Ca₃(AsO₄)₂ [Cmcm] / ML-DD-r2SCANH with spin-orbit coupling / energy by which the lowest direct gap exceeds the band gap with the DD-r2SCANH functional 0.012 eV
Mg₁₀(O₂)(PO₄)₆ [P1] / ML-DD-r2SCANH / energy by which the lowest direct gap exceeds the band gap with the DD-r2SCANH functional 0.031 eV